Rough figures, taken from calculations and perturbed at random

crystal	symmetry	system	method	remark	result
monoclinic HfO2	P21/c	Ba on Hf's site next to interstitial F	approximate HSE06	Ba_Hf–F_i can rearrange into a lower defect; the host may rearrange around Ba_Hf(0); F_i can rearrange into a lower defect	binding energy (positive if they attract) (Ba_Hf(0) + F_i(-1) → Ba_Hf–F_i(-1)) 2.14 eV
InGaZnO4	No. 10	H-O pair (H_{i}–O_{i}), ordered alloy phase	approximate HSE06	-	binding energy (positive if they attract) (H_i(+1) + O_i(-2) → H_i–O_i(-1)) 1.89 eV
β-Si3N4	P63/m	vacancy of N next to interstitial H	approximate HSE06	-	binding energy (positive if they attract) (v_N(+1) + H_i(+1) → v_N–H_i(+2)) 0.01 eV
hexagonal GaN	-	Li-Zn pair (Li_{Ga}–Zn_{Ga})	approximate HSE06	-	binding energy (positive if they attract) (Fermi level at mid-gap) -0.44 eV
wurtzite ZnO	No. 186	N-vacancy pair (N_{O}–V_{O})	approximate HSE06	-	binding energy (positive if they attract) (N_O(0) + v_O(+2) → N_O–v_O(+2)) 0.34 eV
wurtzite AlN	No. 186	C-Hf pair (C_{N}–Hf_{Al})	approximate HSE06	-	binding energy (positive if they attract) (C_N(+1) + Hf_Al(+1) + h⁺ → C_N–Hf_Al(+3)) -0.61 eV
diamond-cubic Ge	-	Al-Ga pair (Al_{Ge}–Ga_{Ge})	approximate HSE06	Al_Ge–Ga_Ge(0) may not be converged	binding energy (positive if they attract) (between neutral defects) -0.26 eV
monoclinic ZrO2	No. 14	Ti-Y pair (Ti_{Zr}–Y_{Zr})	approximate HSE06	-	binding energy (positive if they attract) (between neutral defects) 0.02 eV
Si2N2O	No. 36	oxygen–silicon divacancy (V_{O}–V_{Si})	approximate HSE06	v_Si can rearrange into a lower defect	binding energy (positive if they attract) (v_O(0) + v_Si(-1) → v_O–v_Si(-1)) 3.66 eV
wurtzite BeO	P63mc	B on Be's site next to interstitial H	approximate HSE06	-	binding energy (positive if they attract) (B_Be(+1) + H_i(-1) → B_Be–H_i(0)) 1.69 eV
HfZrO4	No. 7	Al-Ta pair (Al_{Hf}–Ta_{Hf}), ordered alloy phase	approximate HSE06	-	binding energy (positive if they attract) (Al_Hf(-1) + Ta_Hf(0) → Al_Hf–Ta_Hf(-1)) -0.24 eV
4H-SiC	-	N-O pair (N_{C}–O_{C})	approximate HSE06	-	binding energy (positive if they attract) (N_C(+1) + O_C(0) + 2 e⁻ → N_C–O_C(-1)) 0.64 eV
beta-Ga2O3	-	Cl-Ge pair (Cl_{O}–Ge_{Ga})	approximate HSE06	-	binding energy (positive if they attract) (Cl_O(+1) + Ge_Ga(+1) → Cl_O–Ge_Ga(+2)) -0.57 eV
h-BN	P63/mmc	B on N's site next to interstitial H	approximate HSE06	-	binding energy (positive if they attract) (B_N(0) + H_i(+1) → B_N–H_i(+1)) 0.3 eV
alpha-quartz SiO2	P3221	Ge on Si's site next to N on O's site	approximate HSE06	-	binding energy (positive if they attract) (Fermi level at the conduction band's bottom) -0.15 eV
2H-WSe2	P63/mmc	vacancy of Se next to a vacancy of W	approximate HSE06	the host may rearrange around v_Se–v_W(-2)	binding energy (positive if they attract) (v_Se(0) + v_W(-2) → v_Se–v_W(-2)) 1.4 eV
zinc-blende AlAs	-	Be-C pair (Be_{Al}–C_{As})	approximate HSE06	Be_Al–C_As(0) may not be converged	binding energy (positive if they attract) (between neutral defects) -0.69 eV
diamond cubic Si	-	Bi-Ni pair (Bi_{Si}–Ni_{i})	approximate HSE06	-	binding energy (positive if they attract) (between neutral defects) -0.77 eV
2H-MoS2	P63/mmc	F on S's site next to Ta on Mo's site	approximate HSE06	-	binding energy (positive if they attract) (F_S(+1) + Ta_Mo(-1) → F_S–Ta_Mo(0)) 0.71 eV
cubic diamond (C)	-	S-vacancy complex (S_{C}–V_{C})	approximate HSE06	-	binding energy (positive if they attract) (Fermi level at the conduction band's bottom) 9.33 eV
zinc-blende ZnTe	-	Al-vacancy pair (Al_{Zn}–V_{Zn})	approximate HSE06	-	binding energy (positive if they attract) (between neutral defects) 2.36 eV
CuAu-type InGaAs2	-	S-vacancy pair (S_{As}–V_{In}), ordered alloy phase	approximate HSE06	v_In can rearrange into a lower defect	binding energy (positive if they attract) (S_As(+1) + v_In(-2) + e⁻ → S_As–v_In(-2)) 1.42 eV
α-Al2O3	R-3c	Si on Al's site next to Zr on Al's site	approximate HSE06	-	binding energy (positive if they attract) (between neutral defects) 2.71 eV
rutile GeO2	No. 136	Sb-vacancy pair (Sb_{Ge}–V_{Ge})	approximate HSE06	the host may rearrange around Sb_Ge–v_Ge(0); the host may rearrange around v_Ge(-1); v_Ge can rearrange into a lower defect	binding energy (positive if they attract) (Sb_Ge(+1) + v_Ge(-1) → Sb_Ge–v_Ge(0)) 1.04 eV